Within ML-r2SCAN, GaCrAsO6 in P42nm (at T = 300 K) is found to have a phonon thermal conductivity of the isotopically pure crystal of 16.6 W/mK.

AgCdGaTe3 in Cm was studied in ML-r²SCAN+rVV10, where its κ_L (avg., isotopically pure, 300 K, r2SCAN-BTE) equals 1.65 W/mK.

the silver zinc gallium telluride AgZn2GaTe4 in I-4 (temperature: 300) was studied in ML-r²SCAN+rVV10, where its κ_L (avg., isotopically pure, 300 K, r2SCAN-BTE) equals 4.3 W/mK.

Within ML-r²SCAN+rVV10, RbCa4Sb3O in I4/mcm (at T = 300 K) is found to have a phonon thermal conductivity of the isotopically pure crystal of 2.17 W/mK.

Within ML-r²SCAN+rVV10, Ca2P2Se6 in R-3 (at 300 K) is found to have a phonon thermal conductivity of the isotopically pure crystal of 2.33 W/mK.

Within ML-r2SCAN, the radium aluminum nitride Ra3Al3N5 in C2/c is found to have a κ_L (avg., isotopically pure, 300 K, r2SCAN-BTE) of 2.06 W/mK.

Sr2HfZrSe2S4 in P21/m (at 300 K) was studied in ML-r2SCAN, where its phonon thermal conductivity of the isotopically pure crystal equals 2.08 W/mK.

Within ML-r2SCAN, Cd2Si2AsP3 in R3m (temperature: 300) is found to have a κ_L (avg., isotopically pure, 300 K, r2SCAN-BTE) of 10.9 W/mK.

Within ML-r2SCAN, the lead protactinium oxide Pb2Pa2O7 in P1 is found to have a κ_L (avg., isotopically pure, 300 K, r2SCAN-BTE) of 1.37 W/mK.

Mg12Cd2HgSe15 in P21/c (at 300 K) was studied in ML-r²SCAN+rVV10, where its phonon thermal conductivity of the isotopically pure crystal equals 1.89 W/mK.

Within ML-r2SCAN, K8Li6Th5Si9O35 in Pm is found to have a κ_L (avg., isotopically pure, 300 K, r2SCAN-BTE) of 1.17 W/mK.

Sr2PdRhO6 in C2/m (at 300 K) was studied in ML-r2SCAN, where its phonon thermal conductivity of the isotopically pure crystal equals 10.2 W/mK.

Ag3HgZn2GaSiTe8 in P-4 (temperature: 300) was studied in ML-r2SCAN, where its κ_L (avg., isotopically pure, 300 K, r2SCAN-BTE) equals 0.90 W/mK.

Within ML-r²SCAN+rVV10, KTaSeS in P63mc (at T = 300 K) is found to have a phonon thermal conductivity of the isotopically pure crystal of 9.8 W/mK.

the calcium aluminum niobium oxide Ca2AlNbO6 in Aem2 (at T = 300 K) was studied in ML-r2SCAN, where its phonon thermal conductivity of the isotopically pure crystal equals 5.1 W/mK.

Within ML-r2SCAN, KCrVOS2 in Imma (temperature: 300) is found to have a κ_L (avg., isotopically pure, 300 K, r2SCAN-BTE) of 4.5 W/mK.

Within ML-r²SCAN+rVV10, BeSnAsP in Cc (temperature: 300) is found to have a κ_L (avg., isotopically pure, 300 K, r2SCAN-BTE) of 30.9 W/mK.

Within ML-r²SCAN+rVV10, Mg5Zn4Cd6Ge5Te20 in P1 (at T = 300 K) is found to have a phonon thermal conductivity of the isotopically pure crystal of 1.83 W/mK.

Ca3Cd4AgF16 in R-3 (at 300 K) was studied in ML-r2SCAN, where its phonon thermal conductivity of the isotopically pure crystal equals 1.86 W/mK.

Within ML-r2SCAN, the strontium zirconium oxide Sr2Zr3O8 in P63/m (at T = 300 K) is found to have a phonon thermal conductivity of the isotopically pure crystal of 4.9 W/mK.

Within ML-r2SCAN, the zinc gallium oxide Zn4Ga6O13 in P1 (temperature: 300) is found to have a κ_L (avg., isotopically pure, 300 K, r2SCAN-BTE) of 15.1 W/mK.

Within ML-r2SCAN, the cadmium platinum oxide CdPtO3 in Pnma is found to have a κ_L (avg., isotopically pure, 300 K, r2SCAN-BTE) of 9.4 W/mK.

Within ML-r²SCAN+U, LuCr(BS3)2 in R-3 (at T = 300 K) is found to have a phonon thermal conductivity of the isotopically pure crystal of 7.5 W/mK.

CsRb2SnTe3 in P21/c was studied in ML-r²SCAN+rVV10, where its κ_L (avg., isotopically pure, 300 K, r2SCAN-BTE) equals 0.240 W/mK.

Within ML-r²SCAN+rVV10, ThTe2 (thorium ditelluride) in I-42d (at T = 300 K) is found to have a phonon thermal conductivity of the isotopically pure crystal of 1.34 W/mK.

Within ML-r²SCAN+U, the actinium cerium tantalum oxide AcCeTa2O8 in P1 (at T = 300 K) is found to have a phonon thermal conductivity of the isotopically pure crystal of 2.49 W/mK.

Within ML-r²SCAN+rVV10, BiPSe4 in P-1 is found to have a κ_L (avg., isotopically pure, 300 K, r2SCAN-BTE) of 0.68 W/mK.

the strontium barium fluoride SrBaF4 in P-31c (at T = 300 K) was studied in ML-r2SCAN, where its phonon thermal conductivity of the isotopically pure crystal equals 3.10 W/mK.

Sr5As2P6 in C2/m (at T = 300 K) was studied in ML-r²SCAN+rVV10, where its phonon thermal conductivity of the isotopically pure crystal equals 3.4 W/mK.

Within ML-r2SCAN, the copper iron aluminum oxide CuFeAlO4 in P21 (temperature: 300) is found to have a κ_L (avg., isotopically pure, 300 K, r2SCAN-BTE) of 7.5 W/mK.

Within ML-r2SCAN, SnGe4Si5 in I-4 (temperature: 300) is found to have a κ_L (avg., isotopically pure, 300 K, r2SCAN-BTE) of 54 W/mK.

Within ML-r²SCAN+rVV10, Ca18SiAs10P3 in Cmc21 is found to have a κ_L (avg., isotopically pure, 300 K, r2SCAN-BTE) of 1.29 W/mK.